Estimated by a model fitted to DFT

B2 TiTc (110) on top of tetragonal Ta$_2$Se (001); ML-predicted r2SCAN+rVV10; ideal work of separation (W$_{sep}$) 1.7 J/m^2
P4/n SrBr2(110) on R-3m Bi2Se3(0001); ML-predicted r2SCAN+rVV10; ideal work of separation (W$_{sep}$) 0.2 J/m^2
cubic HfN (100) on top of cubic LiZn (111); ML-predicted r2SCAN+rVV10; ideal work of separation (W$_{sep}$) 1.5 J/m^2
orthorhombic BiTi$_8$O$_7$ (010) on top of rhombohedral LiRhO$_2$ (0001); ML-predicted r2SCAN+rVV10 (remark: this method failed a lab check: work of separation); ideal work of separation (W$_{sep}$) 0.8 J/m^2